Values estimated by a neural network for materials that may not exist (not first-principles results):

Li4CuAgSb2 (P-4m2) was studied in ML-r2SCAN+rVV10, where its predicted band gap equals 0.52 eV.
Re(0001) on SrO-ended SrTiO3(001) (cubic perovskite structure) was studied in ML-r2SCAN+rVV10 with HSE06 band edges, where its electron barrier equals 0.64 eV.
Within ML-DFT (r2SCAN), a-SiO2/(Ga,Cs)Ox/a-HfO2 (Ga:Cs = 75:25 in the interlayer) (remark: a learned potential made the glass; this method failed a lab check; the HfO2 is largely crystalline) is found to have a threshold shift of -0.537 V.
A dilute Mn solute in Rh (Fm-3m) was studied in ML-DFT (r2SCAN), where its heat of solution from its element equals -0.84 eV.
Zn0.4375Mg0.5625Se/Al0.875Ga0.125As0.25Sb0.75 on InP(001) was studied in ML-HSE06 + SOC (remark: this method failed a lab check), where its electron barrier from the first layer into the second equals 0.27 eV.
Mg3CdH8O8 (C222, #21) was studied in ML-r2SCAN+rVV10, where its hole mass equals 5.2 m_e.
Cu6Sn2GeTe6S3 (C222) was studied in ML-hybrid DFT (HSE06), where its predicted band gap equals 0.21 eV.
Within ML-DFT (r2SCAN), Ca8Pd (Fm-3m, #225) is found to have a plasma frequency of 3.26 eV.
Nb(110)/KMgF3(110) (cubic perovskite structure) was studied in ML-r2SCAN+rVV10 with HSE06 band edges, where its electron barrier equals 2.80 eV.
Within ML-DFT (r2SCAN), V2BMo (Cmcm, #63) is found to have a resistivity at 300 K of 15.7 μΩ cm.
Si4Bi3Sb5 (R3, #146) was studied in ML-DFT-PBEsol, where its shear modulus equals 15.1 GPa.
InOsH2Cl8 (C2/m, #12) was studied in ML-r2SCAN+rVV10, where its hole mass equals 5.5 m_e.
amorphous Hf39Fe28Al29La4 oxynitride with 13% N was studied in ML-DFT (r2SCAN) (remark: a learned potential made the glass), where its static dielectric constant equals 16.5.
Ti2Ga3 on an InP(100) substrate was studied in ML-r2SCAN with HSE06 band edges (remark: this method failed a lab check), where its electron barrier equals 0.32 eV.
Zn2SnSiAs4 (I-4, #82) was studied in ML-hybrid DFT (HSE06), where its electronic permittivity equals 11.0.
Within ML-hybrid DFT (HSE06), Li8Hf7Be4SnN16 (P63/mmc, #194) is found to have a predicted band gap of 2.58 eV.
KAgCaSiS4 (I212121, #24) was studied in ML-hybrid DFT (HSE06), where its formation energy equals -1.21 eV per atom.
a-Ni5Si88B7 (at.%) was studied in ML-DFT (r2SCAN) (remark: a learned potential made the glass), where its formation energy equals 0.24 eV/atom.
a-Ge28Sb48Se24 (at.%) was studied in ML-r2SCAN+rVV10 (remark: a learned potential made the glass), where its formation energy equals 0.03 eV/atom.
a-(SnO2)0.742(In2O3)0.119(Al2O3)0.069(Ta2O5)0.069 was studied in ML-r2SCAN+rVV10 (remark: a learned potential made the glass), where its density equals 6.59 g/cm³.
Cr solute in Cu at 650 K was studied in ML-DFT (r2SCAN), where its free energy of segregation to grain boundaries equals -0.30 eV.
Ti2TaCPd2 (I4/mmm, #139) was studied in ML-DFT (r2SCAN), where its formation energy equals -0.64 eV per atom.
Within ML-r2SCAN with HSE06 band edges, ScSb on an In2AsP(110) substrate (remark: this method failed a lab check) is found to have an electron barrier of -0.17 eV.
the BaMnB2O5 (101) surface (P21/c, #14) was studied in ML-DFT (r2SCAN), where its surface energy equals 0.68 J/m².
AlGaSb2 (Pna21) was studied in ML-r2SCAN+rVV10, where its predicted band gap equals 0.88 eV.
a film of Fm-3m Pd(111) on Fm-3m K2Te(111) was studied in ML-r2SCAN+rVV10 with HSE06 band edges (remark: this method failed a lab check), where its electron barrier equals 0.42 eV.
Within ML-r2SCAN+rVV10, Fm-3m Pd(111) with a P6/mmm FeSn(0001) overlayer (remark: this method failed a lab check) is found to have a work of separation of 3.96 J/m².
Within ML-r2SCAN+rVV10 with HSE06 band edges, Rh(111)/Sn-terminated SrSnO3(010) (orthorhombic perovskite structure) is found to have an electron barrier of 1.28 eV.
Ni3Pb on amorphous ZrO2 was studied in ML-DFT (r2SCAN) (remark: a learned potential made the glass; this method failed a lab check), where its effective work function equals 4.22 eV.
In0.375Al0.375Ga0.25N/In0.125Al0.4375Ga0.4375N on ZnO(0001) was studied in ML-HSE06 + SOC (remark: this method failed a lab check), where its electron barrier from the first layer into the second equals 0.67 eV.
Within ML-r2SCAN with HSE06 band edges, nitrogen on the oxygen site (N_O) in Bi6ZnO7(PO4)2 (C2, #5) (remark: further charges may be stable) is found to have a transition level above valence band (0/-1) of 1.40 eV.
Within ML-hybrid DFT (HSE06), a native oxygen interstitial (O_i) in Rb2Ba2O3 (C2/m, #12) (remark: further charges may be stable) is found to have a transition level above valence band (+1/0) of 0.16 eV.